ML TiS3 on a NbS2 electrode; ML-r2SCAN+rVV10 with HSE06 band edges (remark: this method failed a lab check); n-type Schottky barrier 0.96 eV
trigonal mercury(II) selenide (HgSe) (space group P3221), iridium-on-mercury substitution (Ir_Hg); ML-HSE (remark: further charges may be stable); trap level E_t − E_v (+1/0) 0.55 eV
Pb(111) on TiSi(210) (FeB structure); ML-r2SCAN+rVV10 (remark: this method failed a lab check); interfacial cleavage energy 1.23 J/m²
cubic palladium (Pd) (space group Fm-3m), dilute Al solute; ML-r²SCAN; solution energy relative to the elemental solute -2.68 eV
orthorhombic gold sesquioxide (Au2O3) (space group Fdd2), nickel-on-gold substitution (Ni_Au); ML-DD-RSH-CAM (remark: further charges may be stable); trap level E_t − E_v (+1/0) 0.32 eV
hexagonal ZrMn6Ag6 (space group P6/mmm); ML-r²SCAN; estimated electronic band gap 0.00 eV
non-crystalline Zn17.2Al11.5Si9Sn3.3O59; ML-r²SCAN (remark: a learned potential made the glass); ε_s 9.3
triclinic Pr4Zr3O12 (space group P-1), (031) surface plane, from the bulk band edges; ML-r²SCAN (remark: 4f levels left out); IP 6.12 eV